Estimated by a model fitted to DFT

Task: estimate the estimated HSE06 hybrid DFT result for the H_{i}–Cu_{i} center in zinc-blende ZnSe (F-43m, #216).
Answer: E_bind (isolated defects minus complex) for (Cu_{i}–H_{i})⁰ from Cu_{i}⁺ + H_{i}⁻ 1.02 eV

Q: What does surrogate HSE06 hybrid DFT give for the O_{i}–Mg_{Si} center in quartz (SiO2) (P3_221, #154)?
A: The E_bind (isolated defects minus complex) for neutral pair from neutral constituents is 2.5 eV.

Task: estimate the surrogate HSE06 hybrid DFT result for diffusion of the B_{Zr}-v_{Zr} complex in tetragonal ZrO2 (P4_2/nmc, #137) (net charge -5).
Answer: migration barrier 2.32 eV

Q: What does surrogate HSE06 hybrid DFT give for the Li_{i}–Si_{Al} center in zinc-blende AlAs?
A: The E_bind (isolated defects minus complex) for EF = Ev + Eg/2 is -0.42 eV.